Surrogate-model predictions

According to ML-hybrid DFT (HSE06), Fe at the Be position paired with Ti at the Be position (Fe_{Be}–Ti_{Be}) in bromellite (BeO) has an E_b (neutral defects, energy released on pairing) of 0.73 eV.
According to ML-predicted hybrid DFT (HSE06), Al on B's site next to O on N's site in h-BN (P63/mmc) has an E_b ((Al_{B}–O_{N})[−] formed from Al_{B}[−] + O_{N}[0], energy released on pairing) of 3.68 eV.
At the ML-estimated hybrid DFT (HSE06) level, Li at the In position paired with H at an interstitial site (Li_{In}–H_{i}) in bixbyite In2O3 shows an E_b (neutral defects, energy released on pairing) of 2.79 eV.
According to ML-estimated hybrid DFT (HSE06), Ca on Ga's site next to Ti on Ga's site in wurtzite GaN (P63mc) has an E_b ((Ca_{Ga}–Ti_{Ga})[+] formed from Ca_{Ga}[0] + Ti_{Ga}[+], energy released on pairing) of 0.37 eV.
According to ML-estimated hybrid DFT (HSE06), B on Hf's site next to Cd on Hf's site in monoclinic HfO2 (P21/c) has an E_b (Fermi level at the host's own trapped hole's level, energy released on pairing) of 0.95 eV.
According to ML-estimated hybrid DFT (HSE06), Ca at the Si position paired with In at the Si position (Ca_{Si}–In_{Si}) in sinoite (Si2N2O) has an E_b ((Ca_{Si}–In_{Si})[−] formed from Ca_{Si}[0] + In_{Si}[−], energy released on pairing) of 0.54 eV.
At the estimated hybrid DFT (HSE06) level, Fe on Sn's site next to Ta on Sn's site in rutile SnO2 (P42/mnm) shows an E_b (neutral defects, energy released on pairing) of 0.21 eV.
According to ML-hybrid DFT (HSE06), Ga at the Ge position paired with Li at an interstitial site (Ga_{Ge}–Li_{i}) in argutite (GeO2) has an E_b ((Ga_{Ge}–Li_{i})[0] formed from Ga_{Ge}[−] + Li_{i}[+], energy released on pairing) of 0.53 eV.
According to ML-estimated hybrid DFT (HSE06), Na on Ga's site next to interstitial Li in zinc-blende GaAs (F-43m) has an E_b ((Na_{Ga}–Li_{i})[−] formed from Na_{Ga}[2−] + Li_{i}[+], energy released on pairing) of 0.83 eV.
According to estimated hybrid DFT (HSE06), an oxygen–zirconium divacancy (V_{O}–V_{Zr}) in m-ZrO2 has an E_b ((V_{O}–V_{Zr})[3−] formed from V_{O}[+] + V_{Zr}[4−], energy released on pairing) of 1.76 eV.
According to ML-estimated hybrid DFT (HSE06), As at the Si position paired with an O vacancy (As_{Si}–V_{O}) in zircon-type ZrSiO4 has an E_b ((As_{Si}–V_{O})[+] formed from As_{Si}[+] + V_{O}[0], energy released on pairing) of 2.01 eV.
At the surrogate hybrid DFT (HSE06) level, Cr at the Si position paired with Sc at the Ge position (Cr_{Si}–Sc_{Ge}) in zincblende SiGe (an ordered alloy) shows an E_b ((Cr_{Si}–Sc_{Ge})[0] formed from Cr_{Si}[+] + Sc_{Ge}[−], energy released on pairing) of 0.72 eV.